Surrogate-model predictions

Pm3̄m MgAu(100) on a Pnma IrSi(101) substrate was studied in ML-estimated r2SCAN+rVV10, where its work of separation W_sep equals 2.74 J/m2.
Within ML-estimated r2SCAN+rVV10, Pm3̄m BaMoO₃(100) on a Pm3̄m LaZn(110) substrate is found to have a work of separation W_sep of 2.98 J/m2.
Cmcm ZrSi(001) on a P4₂/mnm MoO₂(100) substrate was studied in ML-estimated r2SCAN+rVV10, where its work of separation W_sep equals 2.55 J/m2.
Within ML-estimated r2SCAN+rVV10, P6/mmm YbSi2(11-20) on Cmcm ScGe(001) is found to have a work of separation W_sep of 1.57 J/m2.
Within ML-estimated r2SCAN+rVV10, Co(0001) deposited on ZrSi₂(001) (remark: this method has passed no lab check, and failed one on pairs that react) is found to have a work of separation W_sep of 3.65 J/m2.
Pnma TiSi(001) on a Cmcm NbB(001) substrate was studied in ML-estimated r2SCAN+rVV10, where its work of separation W_sep equals 3.59 J/m2.
I4/mmm NbGa₃(001) on a Fm3̄m CaS(100) substrate was studied in ML-estimated r2SCAN+rVV10 (remark: this method failed a lab check: work of separation), where its work of separation W_sep equals 0.73 J/m2.
P6/mmm YB2(11-20) on Fm-3m Al(111) was studied in ML-estimated r2SCAN+rVV10, where its work of separation W_sep equals 2.31 J/m2.
Within ML-estimated r2SCAN+rVV10, I4/mmm Gd₂BiO₂(103) on a Pm3̄m PdCu₃(110) substrate is found to have a work of separation W_sep of 1.74 J/m2.
Within ML-estimated r2SCAN+rVV10, I4/m Ti₅Se₄(110) on a P6/mmm HfB₂(101̄1) substrate is found to have a work of separation W_sep of 1.55 J/m2.
R3̄m Sb₂Te₃(0001) on a P3̄m1 HfS₂(0001) substrate was studied in ML-estimated r2SCAN+rVV10, where its work of separation W_sep equals 0.25 J/m2.
P2₁/m Ta₂Se₃(101̄) on a P6/mmm YB₂(101̄1) substrate was studied in ML-estimated r2SCAN+rVV10, where its work of separation W_sep equals 1.24 J/m2.
Within ML-estimated r2SCAN+rVV10, F4̄3m BeSe(110) on a P3₁21 GaAsO₄(011̄2) substrate is found to have a work of separation W_sep of 1.22 J/m2.
Within ML-estimated r2SCAN+rVV10, Pnma YCuS₂(100) on a P6₃mc KSnAs(101̄0) substrate is found to have a work of separation W_sep of 0.68 J/m2.
Within ML-estimated r2SCAN+rVV10, P6/mmm YbSi₂(112̄1) on a Fm3̄m PrH₂(111) substrate is found to have a work of separation W_sep of 1.6 J/m2.
P4₂/nmc Nb₄O₅(100) on a P6₃/mmc Co(0001) substrate was studied in ML-estimated r2SCAN+rVV10, where its work of separation W_sep equals 3.28 J/m2.
Within ML-estimated r2SCAN+rVV10, P63/mmc Co(10-10) on Pnma Rb2ZnCl4(011) (remark: this method failed a lab check: work of separation) is found to have a work of separation W_sep of 0.63 J/m2.
Cmcm ZrGe₂(010) on a P6₃/mmc Zr₂N₂S(0001) substrate was studied in ML-estimated r2SCAN+rVV10 (remark: this method failed a lab check: work of separation), where its work of separation W_sep equals 1.93 J/m2.
R-3m BaGeF6(01-12) on I41/amd YVO4(100) was studied in ML-estimated r2SCAN+rVV10, where its work of separation W_sep equals 0.47 J/m2.
Within ML-estimated r2SCAN+rVV10, Pm-3m TmTl(110) on R-3m PdCoO2(01-12) is found to have a work of separation W_sep of 3.04 J/m2.
Within ML-estimated r2SCAN+rVV10, Pb(001) deposited on Zr-terminated ZrB₂(0001) (remark: this method has passed no lab check, and failed one on pairs that react) is found to have a work of separation W_sep of 2.48 J/m2.
R3̄m KDyS₂(101̄4) on a C2/m BiSe₂(100) substrate was studied in ML-estimated r2SCAN+rVV10, where its work of separation W_sep equals 0.56 J/m2.
Pbam Y₄C₅(100) on a Fd3̄m Ti₂C(111) substrate was studied in ML-estimated r2SCAN+rVV10, where its work of separation W_sep equals 2.45 J/m2.
Within ML-estimated r2SCAN+rVV10, Fm-3m LaMg3(111) on Fm-3m Pd(111) is found to have a work of separation W_sep of 3.93 J/m2.